# Estimates from a network trained on simulations for materials that may not exist (not simulated directly)

At the ML-HSE06 + spin-orbit coupling level, the Ge/In0.5Al0.5As0.375P0.625 heterojunction, pseudomorphic on AlAs0.4375P0.5625(001) (remark: this method failed a lab check) shows a valence band offset (first layer relative to the second layer) of 1.08 eV.

At the ML-r²SCAN level, Ti3Ga (space group Pm-3n) shows a ħω_p of 2.78 eV.

According to ML-r²SCAN, LiPaSn2S5 (space group Fm-3m) has an estimated energy gap of 0.92 eV.

At the ML-r²SCAN level, Mn3Ir (space group I4/mmm) shows a ħω_p of 3.55 eV.

According to ML-r²SCAN, K3GdSi2O7 (space group P63/mmc) has a formation enthalpy of -2.90 eV/atom.

At the ML-GGA-PBEsol level, the (01-18) surface of Pd3Ga2 (space group R-3) shows a workfunction of 4.76 eV.

At the ML-r2SCAN+rVV10 level, Pt(111)/HfC(110) (remark: this method failed a lab check) shows a work of separation W_sep of 4.97 J/m^2.

According to ML-GGA-PBEsol, the (21-30) surface of ZrTaN2 (space group P63/mmc) has a workfunction of 3.44 eV.